Nb6RuPt (Pm-3)
functional: ML-r²SCAN
plasma frequency: 3.5 eV

Y6Cu6Te10Se15 (C2/m)
functional: ML-r2SCAN+rVV10
plasma frequency: 2.8 eV

LaMg4Cu2 (P42/mnm)
functional: ML-r²SCAN
plasma frequency: 3.8 eV

Ti3Ta8In (P3m1)
functional: ML-r²SCAN
plasma frequency: 2.7 eV

Ba2Au3Sn (Pmm2)
functional: ML-r²SCAN
plasma frequency: 3.5 eV

FeHfN (I4/mmm)
functional: ML-r²SCAN
plasma frequency: 4.1 eV

Al2Ga9Ag (P4/mmm)
functional: ML-r²SCAN
plasma frequency: 9.2 eV

Mg2Ge2Au3 (Cmmm)
functional: ML-r²SCAN
plasma frequency: 6.3 eV

La2NiPt3Al4 (P-4m2)
functional: ML-r²SCAN
plasma frequency: 4.1 eV

PdIrPt (C2/m)
functional: ML-r²SCAN
plasma frequency: 6.1 eV

YPd2N2 (P4/nmm)
functional: ML-r²SCAN
plasma frequency: 3.9 eV

HgIn4GeSe8 (R3m)
functional: ML-r2SCAN+rVV10
plasma frequency: 0.9 eV

SrCa3Au (Cm)
functional: ML-r²SCAN
plasma frequency: 2.4 eV

Er3WN3 (P4/nmm)
functional: ML-r²SCAN
plasma frequency: 3.1 eV

Zr12TiIn3 (P4/mmm)
functional: ML-r²SCAN
plasma frequency: 2.6 eV

Y2CuAl3 (Fmmm)
functional: ML-r²SCAN
plasma frequency: 4.0 eV

Ga2FeBi (Pmma)
functional: ML-r²SCAN
plasma frequency: 3.8 eV

Ca2LaAg6 (P6/mmm)
functional: ML-r²SCAN
plasma frequency: 4.6 eV

Ag2BiBr6 (P42/mnm)
functional: ML-r2SCAN+rVV10
plasma frequency: 1.4 eV

Ba8Pd3Cu (R-3m)
functional: ML-r2SCAN+rVV10
plasma frequency: 2.3 eV

Ca2IrCu3Au4 (P-4m2)
functional: ML-r²SCAN
plasma frequency: 3.8 eV

MgAu2Al3 (Pmc21)
functional: ML-r²SCAN
plasma frequency: 5.4 eV

SrW6Te8 (R-3)
functional: ML-r2SCAN+rVV10
plasma frequency: 1.2 eV

YLiB14 (Imma)
functional: ML-r²SCAN
plasma frequency: 2.3 eV